Surrogate-model predictions

## LaGaO₃ (010)–Os (0001) interface
ML-r2SCAN+rVV10 results
remark: this method failed a lab check: a work of adhesion's change between two substrates
work of separation: 2.44 J/m²

## YRh₂ (111)/CaCl₂ (110)
ML-r2SCAN+rVV10 results
remark: this method failed a lab check: work of separation
work of separation: 0.88 J/m²

## Ni₂Si (101)/PtSi (100)
ML-r2SCAN+rVV10 results
work of separation: 3.33 J/m²

## LuPd (110)/SrUO₄ (01-12)
ML-r2SCAN+rVV10 results
remark: this method failed a lab check: work of separation
work of separation: 2.38 J/m²

## CaNb₂O₆ (100)/BiO₂ (100)
ML-r2SCAN+rVV10 results
work of separation: 2.27 J/m²

## Pnma Cr3C2(101) on Pm-3m VTc(100)
ML-r2SCAN+rVV10 results
work of separation: 5.33 J/m²

## δ-NbN (100)/c-BN (100)
ML-r2SCAN+rVV10 results
remark: this method failed a lab check: work of separation
work of separation: 2.83 J/m²

## Mg₂GeO₄ (110)/SrSnO₃ (001)
ML-r2SCAN+rVV10 results
work of separation: 3.22 J/m²

## P-3m1 Pr2O2S(01-11) on Pnma BaH2(100)
ML-r2SCAN+rVV10 results
work of separation: 0.94 J/m²

## MgSiN₂ (010)/Li₂PdO₂ (001)
ML-r2SCAN+rVV10 results
work of separation: 1.03 J/m²

## I-42m V3S(101) on I-42d ZnSnAs2(110)
ML-r2SCAN+rVV10 results
remark: this method failed a lab check: work of separation
work of separation: 2.32 J/m²

## PrB₆ (111)/BaNb₄O₆ (001)
ML-r2SCAN+rVV10 results
work of separation: 1.15 J/m²

## P63mc MoN(11-20) on I4/mcm Nb5Si3(101)
ML-r2SCAN+rVV10 results
work of separation: 4.41 J/m²

## InP (110)/CdSnP₂ (101)
ML-r2SCAN+rVV10 results
work of separation: 1.06 J/m²

## CuAl₂ (211)/K₃P (10-10)
ML-r2SCAN+rVV10 results
remark: this method failed a lab check: work of separation
work of separation: 0.89 J/m²

## Nb₂Se (100)/LiZnN (110)
ML-r2SCAN+rVV10 results
remark: this method failed a lab check: work of separation
work of separation: 1.91 J/m²